Within ML-DFT-HSE06, Mg2Si2Se7 (space group P-1) is found to have an estimated E_gap of 2.36 eV. Nb2Ru3Fe (space group Cmmm) was studied in ML-DFT-HSE06, where its estimated E_gap equals 0.00 eV. Within ML-DFT-HSE06, SnSr2Te3 (space group Immm) is found to have an estimated E_gap of 1.75 eV. Within ML-DFT-HSE06, BiAgN3 (space group Cmmm) is found to have an estimated E_gap of 0.00 eV. Within ML-G0W0 with spin-orbit coupling, Cd4S3Se (space group P-43m) is found to have an estimated E_gap of 2.15 eV. Within ML-DFT-HSE06, AuTi3N (space group Pnma) is found to have an estimated E_gap of 0.00 eV. Tl3PS4 (space group Pmn2_1) was studied in ML-GW (G0W0@r2SCAN), where its estimated E_gap equals 2.75 eV. ZrKRb2SeClF4 (space group Imm2) was studied in ML-DFT-HSE06, where its estimated E_gap equals 4.66 eV. Re4TaRa3As3O15 (space group Pnma) was studied in ML-DD-r2SCANH with spin-orbit coupling, where its estimated E_gap equals 2.47 eV. Nb5Cs6BrOCl2F32 (space group P1) was studied in ML-DFT-HSE06, where its estimated E_gap equals 4.65 eV. MgZn2MnS4 (space group I-42m) was studied in an ML model of an optimally tuned hybrid with spin-orbit coupling, where its estimated E_gap equals 4.18 eV. SrCaCuO2I2 (space group Cmcm) was studied in ML-DFT-HSE06, where its estimated E_gap equals 2.51 eV.